# Learned estimates of DFT results for known or invented materials (not calculations)

formula & space group & system & functional & remark & result \\
\hline
bilayer TiNbS4 & - & - & ML-r2SCAN+rVV10 & this method failed a lab check & interfacial work of separation 0.349 J m⁻² \\
LaFeO$_{3}$(100) [Pnma] with a FeS$_{2}$(100) [Pa$\bar{3}$] overlayer & - & - & ML-r2SCAN+rVV10 with HSE06 band edges & - & E$_{v}$(FeS$_{2}$) - E$_{v}$(LaFeO$_{3}$) 0.86 eV \\
CaZn6Ir6 & Immm & - & ML-r²SCAN & - & ΔE$_{f}$ -0.26 eV/atom \\
MnFe$_{2}$CoCu$_{2}$Sn$_{3}$ & P$\bar{6}$c2, hexagonal & $\mathrm{V_{Mn}}^{0}$ center, Mn-rich & ML-r²SCAN & - & formation enthalpy 0.33 eV \\
Sr$_{2}$SnS$_{4}$(010) [Ama2] with an InP(111)B [F$\bar{4}$3m] overlayer & - & - & ML-r2SCAN+rVV10 with HSE06 band edges & - & E$_{v}$(InP) - E$_{v}$(Sr$_{2}$SnS$_{4}$) 1.55 eV \\
GeNi$_{8}$ & C2/m, monoclinic & - & ML-r2SCAN+rVV10 & - & estimated VBM–CBM gap 0.00 eV \\
Sc2SnHO2 & P-1 & (001) surface & ML-r2SCAN+rVV10 & - & surface energy 0.73 J m⁻² \\
DyPdBi & F$\bar{4}$3m, cubic & - & ML-r²SCAN & - & hole effective mass m$_{p}$* 0.215 m_0 \\
LaScO$_{3}$(010)–CuZn(110) interface & - & - & ML-r2SCAN+rVV10 & this method failed a lab check & ideal work of separation (W$_{sep}$) 1.31 J m⁻² \\
crystalline W$_{3}$Ti on an amorphous Al$_{2}$O$_{3}$ substrate & - & - & ML-r²SCAN & a learned potential made the glass & work per unit area to separate the interface without relaxation 3.02 J m⁻² \\
Ba$_{2}$MnTeO$_{6}$ & P2$_{1}$/c, monoclinic & (111) slab & an ML model of the study of adsorption in HSE06 (starting from r2SCAN's structures) & - & hybrid-DFT (HSE06) adsorption energy for *S -0.14 eV \\
LaAuSe$_{2}$ & P3m1, trigonal & - & ML-HSE06 & - & estimated VBM–CBM gap 1.47 eV \\